Properties predicted by machine learning for known or invented materials.

Crystal & Symmetry & System & Method & Remark & Result \\
\hline
a-Si–Sb–Te–S (10 at.% Si, 40 at.% Sb, 11 at.% Te and 39 at.% S) & - & - & ML-r2SCAN & a learned potential made the glass & static dielectric constant 20.7 \\
monoclinic La4Si2PO8Cl & P21/m & - & an ML model of an optimally tuned hybrid with spin-orbit coupling & - & estimated band gap 3.77 eV \\
tetragonal WMo4 (213) & I4/m & - & ML-r2SCAN & - & work function 4.05 eV \\
Re(0001) coating on MgAl2O4(001) (spinel structure) & - & - & ML-r²SCAN+rVV10 with HSE06 band edges & - & electron barrier 3.29 eV \\
amorphous Sb51Y40Ta9 oxynitride with 14% N & - & - & ML-HSE06 & a learned potential made the glass & estimated gap with tail states 3.43 eV \\
amorphous Si51Ge12Te37 & - & - & ML-r²SCAN+rVV10 & a learned potential made the glass & Young's modulus 43.1 GPa \\
orthorhombic P & Cmce & dilute-limit Ge incorporation & ML-r²SCAN+rVV10 & - & heat of solution from its element 0.67 eV \\
trigonal CsAl(SeO4)2 (0001) & P-3 & from the bulk band edges & ML-HSE06 & - & ionization energy 6.85 eV \\
Zn3Sb2P14Ir2Au6 & P1 & Zn migration by the vacancy mechanism, charge: 2, path: the easiest & ML-HSE06 on a learned potential's paths & - & migration barrier 1.58 eV \\
Sc5Pb3/AlGaAs2(001) & - & - & ML-r2SCAN & - & interface energy -0.71 J/m² \\
cubic KZnF3(100)/orthorhombic SrBi2Ta2O9(100) heterointerface & - & - & ML-r²SCAN+rVV10 with HSE06 band edges & - & valence offset (film less substrate) -0.95 eV \\
Pt3Sn(111) on PbF2(111) (fluorite structure) & - & - & ML-r²SCAN+rVV10 & this method failed a lab check & work of separation 0.67 J/m² \\